* BaGe0.25Sn0.75O3–KNb0.75Ta0.25O3 heterointerface, strained to AgNbO3 (001): an ML model of a dielectric-dependent hybrid with spin–orbit coupling (remark: this method failed a lab check) conduction-band offset (second layer minus the first layer) 0.39 eV